# Machine-learning estimates for known or invented materials (not first-principles results)

Q: What does ML-HSE06 give for YFO5 (C2/c)?
A: The estimated VBM–CBM gap is 3.26 eV.

Task: estimate the ML-HSE06 result for NaPr2TiO6 (P2_1/c) (remark: 4f levels left out).
Answer: estimated VBM–CBM gap 0.14 eV

Task: estimate the ML-HSE06 result for (NH4)3P3O6N3H3·H2O (P2_1).
Answer: estimated VBM–CBM gap 6.79 eV

Q: What does ML-HSE06 give for Cs4KNa3Li4F12 (P-1)?
A: The estimated VBM–CBM gap is 8.30 eV.